V15IrN8 in Cm by ML-r²SCAN → bulk modulus 282 GPa
MgB2 (10-11) (P6/mmm)/HfZrO4 (001) (P21) [ferroelectric hafnia (100)] by ML-r2SCAN+rVV10 (remark: this method failed a lab check) → work of separation 1.87 J/m²
a-Sc0.6Tm0.4O0.91N0.39/4H-SiC heterojunction by ML-r2SCAN with hybrid band edges (remark: a learned potential made the glass; this method failed a lab check; 4f levels left out) → electron barrier 0.01 eV
non-crystalline Co-Fe-B-Y (30 at.% Fe, 22 at.% B and 11 at.% Y, balance Co) by ML-r²SCAN (remark: a learned potential made the glass) → formation energy -0.04 eV/atom
Al5Se7 in C2/m, Se and Al on each other's sites, charge: 0 by ML-r2SCAN+rVV10 → energy to exchange two nearby atoms 3.09 eV
P3221 SiO2(01-11) on P3221 SiO2(10-10) by ML-r2SCAN+rVV10 (remark: this method failed a lab check) → work of separation 3.86 J/m²
HoHg (110) (Pm-3m)/Sr2Sn (100) (Pnma) by ML-r2SCAN+rVV10 (remark: this method failed a lab check) → work of separation 1.12 J/m²
Fr6K2TiSnO8 in P21, temperature: 300 by ML-r²SCAN → mean lattice thermal conductivity with one isotope of each element at 300 K by the Boltzmann equation in r2SCAN 0.43 W/(m K)
Cu(111) on BaWO4(101) (scheelite structure) by ML-r2SCAN+rVV10 with HSE06 band edges → electron barrier 2.95 eV
interface between Pb (001) and rock salt-type HfC (110) by ML-r2SCAN+rVV10 (remark: this method failed a lab check) → work of separation 2.21 J/m²
monolayer TiS3 supported on Pb (111) by ML-r2SCAN+rVV10 → unrelaxed work of separation 0.50 J/m²
ZnO (000-1)/Cu2As interface by ML-r2SCAN with HSE06 band edges (remark: this method failed a lab check) → electron barrier 0.64 eV
CaLa2H8 in Immm by ML-r²SCAN → hole mass 0.53 m_e
C24H22Cd6Cl4O2Pt in P-1 by ML-r2SCAN+rVV10 → electron effective mass 3.1 electron masses
PtIr3 in Pm-3m by ML-PBEsol+SOC → phonon-limited resistivity at 300 K 9.8 μΩ cm
CrMo2Te2Se4 in Pc by ML-r2SCAN+rVV10 → plasma frequency 1.23 eV
In0.125Al0.875As0.0625Sb0.9375/In0.125Al0.5Ga0.375As0.25Sb0.75 on AlSb(110) by ML-HSE06+SOC (remark: this method failed a lab check) → electron barrier from the first layer into the second -0.49 eV
Cs2NaInBi2 in Ibam by ML-HSE → estimated band gap 0.79 eV
Zn2Ga2S5 in C2 by ML-evGW0 → estimated band gap 3.94 eV
Te-As-Al-Sb glass (24 at.% As, 22 at.% Al and 4 at.% Sb, balance Te) by ML-r2SCAN+rVV10 (remark: a learned potential made the glass) → Young's modulus 26.1 GPa
Li6Ce3Tl8C2O17 in Cmmm by ML-r2SCAN+U and HSE06 → static dielectric constant 24.5
Gd3Y2Pu3At2O20 in P21 by ML-r2SCAN+U and HSE06 → static dielectric constant 17.8
Na3TiTaSi3O12 in Cc by ML-HSE (remark: without LO-TO splitting) → highest zone-center phonon 1143 cm⁻¹
monolayer MoSSe (S side down) supported on graphite by ML-r2SCAN+rVV10 with HSE06 band edges (remark: this method failed a lab check) → electron barrier 0.21 eV